Rough figures, taken from calculations and perturbed at random

ferroelectric orthorhombic HfO2, La on Hf's site next to Mg on Hf's site by approximate HSE06 -> distance of the 0/-1 level below the conduction band 5.21 eV